Estimated by a model fitted to DFT

PtSb (10-10) grown on Ti2InN (0001) by ML-predicted r2SCAN+rVV10 => ideal work of separation 3.5 J/m2
Im-3m W(110) on P42/mnm GeO2(100) by ML-predicted r2SCAN+rVV10 (remark: this method failed a lab check: work of separation) => ideal work of separation 2.97 J/m2
MnAs (10-10) grown on Sn2S3 (001) by ML-predicted r2SCAN+rVV10 (remark: this method failed a lab check: work of separation) => ideal work of separation 0.65 J/m2
P-62m TaN(11-20) on P212121 BaSiO3(001) by ML-predicted r2SCAN+rVV10 (remark: this method failed a lab check: work of separation) => ideal work of separation 0.72 J/m2